Machine-learning estimates, not calculations

W on Hf's site next to interstitial Hf in monoclinic HfO2 in P21/c was studied in ML-estimated HSE06, where its binding energy (positive if they attract) (W_Hf(+1) + Hf_i(+3) → W_Hf–Hf_i(+4)) equals 0.55 eV.